# Learned estimates of DFT results

crystal, symmetry, system, theory, remark, transition level above valence band (0/-1) [eV]
LiTa3O8, C2/c, Hf on Ta's site, ML-HSE06, further charges may be stable, 0.75
NaAmP2S6, #2, sulfur antisite on the americium site, ML-r²SCAN+rVV10 with HSE06 band edges, further charges may be stable, 1.26
rubidium aluminum molybdate, #164, aluminum antisite on the molybdenum site, ML-HSE06, further charges may be stable, 2.97
FrK2Ag3P2, #166, oxygen substituting for phosphorus, ML-HSE06, further charges may be stable, 1.62
Ba(NH3)2Br2, #166, nitrogen vacancy, ML-r²SCAN+rVV10 with HSE06 band edges, further charges may be stable, 3.35
Ag2Zr(SeO3)2F2, #64, chlorine substituting for oxygen, ML-r²SCAN with HSE06 band edges, further charges may be stable, 2.17
TlCuHfS3, #62, copper antisite on the sulfur site, ML-DD-RSH-CAM, further charges may be stable, 1.58
Cu5InSi2Se8, #1, silicon antisite on the copper site, ML-HSE06, further charges may be stable, 1.32
ordered Cs0.5Na0.5AlBr4, #148, sodium vacancy, ML-r²SCAN+rVV10 with HSE06 band edges, further charges may be stable, 1.53
zinc difluoride, #62, sodium substituting for zinc, ML-HSE06, further charges may be stable, 0.63
chalcopyrite BeGeP2, -, indium substituting for germanium, ML-HSE06, further charges may be stable, 0.05
Sr2CaAl2P4, #12, magnesium substituting for aluminum, ML-r²SCAN+rVV10 with HSE06 band edges, further charges may be stable, 0.05
Be2SnSiAs4, I-4, C on As's site, ML-r²SCAN with HSE06 band edges, further charges may be stable, 0.03
NdAg3Te3, #148, silver vacancy, ML-r²SCAN+rVV10 with HSE06 band edges, further charges may be stable; 4f levels left out, 0.00
arsenic selenide, #2, antimony substituting for selenium, ML-DD-RSH-CAM, further charges may be stable, 1.11
copper thiocyanate, #160, hydrogen interstitial, ML-DD-RSH-CAM, further charges may be stable, 2.05
FeRhS3, #62, sulfur vacancy, ML-r²SCAN with HSE06 band edges, further charges may be stable, 0.80
KCoTiSe3, #11, selenium antisite on the cobalt site, ML-HSE06, further charges may be stable, 0.62
Ba3As14, #14, boron substituting for arsenic, ML-r²SCAN+rVV10 with HSE06 band edges, further charges may be stable, 0.89
BaNb2O6, Pmma, Cs on Ba's site, ML-r²SCAN with HSE06 band edges, further charges may be stable, 0.71
germania, #136, vanadium substituting for germanium, ML-r²SCAN with HSE06 band edges, further charges may be stable, 3.21
AgAlSeS, #9, selenium vacancy, ML-r²SCAN with HSE06 band edges, further charges may be stable, 2.18
CuScO2, P63/mmc, N on O's site, ML-r²SCAN with HSE06 band edges, further charges may be stable, 0.72
BeCdSi2P4, #82, nitrogen substituting for phosphorus, ML-r²SCAN with HSE06 band edges, further charges may be stable, 1.94